Estimates, from a fitted model

For each compound: ML-estimated highest zone-center phonon frequency [cm⁻¹]; ML-estimated fusion temperature [K]; ML-estimated thermal conductivity [W/(m K)]; ML-estimated volume per atom [Å³]
Au4Ga3O12Y, 719 1331 3.55 12.40
B2N2Nd, 1471 2288 27.0 11.00
GdNb6.98P0.02O12, 728 2117 4.21 12.26
Nd2S7Sn2, 346 1397 1.06 22.1
Fe4GdO12Sc3, 694 1890 4.41 10.96
Ba2C2, 1129 1317 2.50 29.6
Eu3Fe2WO9, 710 1787 2.38 12.37
NbO9RbSi3, 1156 1610 2.24 14.65
Br4N6O2, 1531 276 1.60 21.9
O8RbScTe2, 866 1468 2.99 15.68
Ag1.5Li3.5Hf6FeO16, 789 1784 2.65 11.45
Mo2Se8Zr (P2_13, cubic), 375 1150 1.28 26.2
ZrMoMn, 311 1863 13.4 16.68
Sr0.04Cu0.96O, 562 1397 4.88 10.50
CaFe2Sb2, 247 1360 2.46 20.8
Hf7Te16Ti, 214 1539 1.73 29.2
YbBr0.15I2.85 (R-3, rhombohedral), 162 974 0.72 41.9
IO9SmTi2, 881 1474 1.73 12.96
Mg2S9Zn5Zr, 401 1523 1.66 20.2
AuClN, 1153 450 1.38 21.5
CrSe2, 280 1322 7.7 19.73
Hg5In2S8, 345 1019 0.96 24.5
B2Te3, 807 883 6.7 25.2
O8Rb3W, 915 897 0.94 16.75
AgCrS6Ta2, 433 1482 1.66 19.00
F4MnNa2 (Pbam, orthorhombic), 504 1026 2.32 12.92
CaFeO4, 851 1141 3.57 13.28
PbSZr3, 344 1883 5.7 20.8
Ba0.02Sr1.98Fe0.97Te0.89O6, 761 1824 3.71 12.50
Ag2GeMnS4, 395 1111 0.64 22.0
Cd0.4Se0.6, 225 1008 1.13 26.0
Ga3S7V, 486 1227 1.81 22.0